Approximate values: calculated results with some random noise added.

At the approximate HSE06 hybrid DFT level, the pairing energy (neutral defects, positive if bound) for Cd on Ga's site next to Sc on Ga's site in wurtzite GaN (P63mc) is about 0.39 eV.
With the approximate r2SCAN (Ansatz, on a learned potential's structure, coarse mesh) functional, the E_seg per defect for a Σ9(221) grain boundary in Mo with its roomy atom taken out works out to -0.6 eV.
The approximate HSE06 hybrid DFT functional places the pairing energy (As_N× + Cd_Ga′ -> (As_N–Cd_Ga)′, positive if bound) for a nearest-neighbor As_N–Cd_Ga pair in gallium nitride (GaN) (remark: As_N–Cd_Ga can rearrange into a lower defect) at 0.07 eV.
Here the transition level ε(+2/+1) measured down from the CBM for a nearest-neighbor Ti_Hf–V_Hf pair in hafnon (HfSiO4) (remark: the host may rearrange around Ti_Hf–v_Hf(+2); the host may rearrange around Ti_Hf–v_Hf(+1)) is given by approximate HSE06 hybrid DFT as 6.3 eV.
With approximate HSE06 hybrid DFT, the pairing energy (C_O•••••• + H_i• -> (C_O–H_i)•••••••, positive if bound) for a nearest-neighbor C_O–H_i pair in c-In2O3 (remark: C_O–H_i(+7) may not be converged; C_O(+6) may not be converged) is -1.8 eV.
The predicted E_seg (relative to bulk In0.5Ga0.5P) for sulfur substituted for arsenic or phosphorus at the interface between In0.5Ga0.5P and the GaAs(001) substrate (incorporated dose: 1.56x10^14 at/cm2), using approximate r2SCAN meta-GGA, is about 0.0 eV.
Approximate r2SCAN (VASP, relaxed) | the B-doped a-Pt0.50Si0.50/Si contact (sample 3, dopant on Si site 1 in plane 4, with 4 Si neighbors) | energy of segregation from the bulk | about -0.1 eV
Going by approximate r2SCAN meta-GGA, the transition level ε(+1/0) measured from the VBM for a nearest-neighbor Ge_Ga–V_Ga pair in gallium nitride (GaN) should be 0.40 eV.
For diffusion of interstitial nickel in bulk 2H-WSe2 (P63/mmc, neutral charge state), the barrier to migration along the (0 0 1) plane expected from approximate r2SCAN meta-GGA is 0.84 eV.
